Zn₁₃Yb has an ML-estimated melting temperature of approximately 1061 kelvin.
Fe₃S₂ shows an ML-estimated highest optical phonon frequency of around 381 cm⁻¹.
Per our discussion, Dy3Co1.6Si2.4 has an ML-estimated Young's modulus of 150 GPa.
We note that Dy₂Sr₃P₄S₁₆ has an ML-estimated band gap of 3.09 eV.
Regarding Cs₃Bi₀.₃₁Sb₁.₆₉Br₉, its ML-estimated band gap is 2.53 eV.
% Mo₀.₀₄Nb₀.₉₆C₀.₉₆₄: ML-estimated shear modulus = 210 GPa
Lab notebook, p. 12: Ba₂Zn₀.₆Mn₂.₄As₂O₂, ML-estimated band gap energy = 1.53 eV
It is well established that the ML-estimated energy gap of AgSe₂Tb is 1.48 eV.
Answer: the room-temperature ML-estimated band gap of InP₀.₈₁Sb₀.₁₉ is 0.77 electron-volts.
Input parameters for TiYS₃: ML-estimated ion-clamped dielectric constant = 5.7
TbFe4As12? ML-estimated Debye temperature is 431 K.
LiBa (Fd3̄m) is characterized by an ML-estimated lattice parameter a of 6.9 Å.
Recall: the ML-estimated heat of formation of TbOF is -4.26 eV/atom.
Tl5AsO5, ML-estimated atomic volume: 20.1 Å³ (RT)
Recall: the ML-estimated band gap E_g of Ga5Sb3Te3 (space group Pmm2) is 0.91 electron-volts.
Inset: BMnVO5 (P-1); ML-estimated band gap energy = 1.57 eV.